Estimates, from a fitted model

For each compound: ML-estimated band gap [eV]; ML-estimated ε_0; ML-estimated Debye characteristic temperature [K]; ML-estimated bulk modulus [GPa]; ML-estimated average volume per atom [Å³ per atom]
Co3BI9: 2.7, 6.0, 120, 14, 33.3
In6VPSe9S5: 1.7, 13.0, 180, 27, 26.4
Cd2MgTe3: 2.2, 9.1, 170, 40, 33.2
Rb3Ag9Sb4O16: 2.0, 10.9, 240, 76, 15.85
monoclinic Hg3Rb2I8 (Cm): 2.5, 11.2, 91, 11, 43.4
K2ZnB2Se5: 2.7, 7.6, 180, 19, 25.8
AsSCl: 2.7, 16.8, 180, 14, 24.9
Sr1.3Eu0.7SiSe4: 2.2, 10.8, 210, 40, 27.8
Cs3La(AsS4)2: 2.5, 10.0, 160, 17, 31.4
Tl2Te0.9Se0.1I6: 1.4, 14.5, 100, 16, 40.1
BiCl2.55I0.45: 2.7, 14.8, 140, 17, 30.4
Nd1.8Pr0.2O3: 4.8, 21.8, 370, 140, 16.11
SnNdCsS3 (Cmcm): 2.2, 17.1, 190, 27, 30.3
LiCo0.92Ca0.08O2: 1.7, 13.4, 630, 160, 8.21
Mg0.99Ni0.01O: 6.9, 9.5, 960, 160, 9.24
Cu2CdSnTe0.3Se3.7: 0.9, 13.2, 220, 58, 24.6
SnCrS3: 0.9, 18.8, 270, 46, 20.1
Li0.94Rb0.06Cl: 8.9, 10.8, 370, 31, 18.45
Sb2Se1.8Te1.2: 0.38, 166, 180, 41, 29.0
SbAuCl6: 2.4, 5.7, 120, 10, 28.7
K2.37Rb0.63Nb2FS11: 2.0, 9.4, 220, 20, 24.9
TlCr5S6.4O1.6: 1.1, 16.7, 320, 73, 16.87
PtTl2Cl4: 1.9, 10.3, 120, 15, 30.2
Sr3Sb0.0106Bi1.0494N0.97O0.05: 0.9, 25.6, 260, 50, 28.4
Ga0.4Fe0.6AgSe2: 1.2, 10.9, 190, 51, 23.8
K3Sb2Br9: 2.5, 14.4, 140, 14, 35.9
Rb2OCuS4: 1.8, 7.2, 190, 19, 25.9
Al0.27Ga0.73CuSe0.2S1.8: 2.5, 8.9, 340, 90, 18.99
orthorhombic Sr0.5Ca1.5CdP2 (Cmc21): 1.9, 16.1, 330, 54, 24.4
Sr0.3Cu0.7O1.968: 1.2, 8.8, 360, 78, 12.60
Bi2Se2.23Te0.77: 0.25, 100, 180, 42, 29.9
monoclinic SnV2NiO8 (C2/m): 1.9, 10.8, 470, 110, 11.93